Compound  Space group  Method  Remark  Result
Mg₂BAsS₄  P2/m  ML-r²SCAN+rVV10  -  density 2.92 g/cm³
Sc4Mn3  I4/mmm  ML-DFT-PBEsol  -  lead of parallel spins over the best other order -4 meV per magnetic atom
C₁₄H₁₀Cl₂CuN₄  P2₁/c  ML-r²SCAN+rVV10 shifted to the HSE06 gap  -  efficiency of an ideal solar cell 0.5 μm thick by direct absorption 1.2 %
LiAl₃In₃Si₂N₉  Pbcn  ML-r²SCAN shifted to the HSE06 gap  -  onset of direct absorption at 10 per μm 4.35 eV
Pt₃Sn(111)/BaO(110) (rock salt type)  -  ML-r²SCAN+rVV10  this method failed a lab check  work of adhesion (at most twice the metal's surface energy) 1.41 J/m²
LaNiO3  Imm2  ML-r²SCAN+U  -  rms Fermi velocity 4.73 ×10⁵ m/s
Y₇Sc₂₄MoO₄₈  R3̄  ML-DFT (r2SCAN)  -  cohesive energy with spin-orbit coupling 7.04 eV/atom
Zr₂Co₃NiSi₄  P4̄m2  ML-DFT (r2SCAN)  -  highest plasma frequency 4.13 eV
BaCoSn5  P1  ML-DFT (r2SCAN)  -  states at Fermi level 0.351 per eV per atom
Nb₂Cu₃Sn₁₂Ru₆Pt₂  R3m  ML-DFT (r2SCAN)  -  interband ε2 (2 eV) 19.6
ScZr4N6  C2/m  ML-DFT (r2SCAN)  -  density 5.92 g/cm³
ordered Zr₀.₇₅Ti₀.₂₅Cu₃Pt₂  P2/c  ML-DFT-PBEsol  -  Young's modulus 181 GPa